Estimated by a model fitted to DFT

HfO2 in Pca21, interstitial F atom next to Lu substituting for Hf
functional: ML-predicted HSE06
binding energy (attraction positive) for Lu_Hf(0) + F_i(+1) → Lu_Hf–F_i(+1): 0.87 eV